Cs$_2$MgP$_2$PbO$_7$ (space group Cc) by ML-r²SCAN+rVV10 -> estimated VBM–CBM gap 4.25 eV
SnInIr$_2$Y$_2$ (space group P4mm) by ML-r2SCAN -> estimated VBM–CBM gap 0.00 eV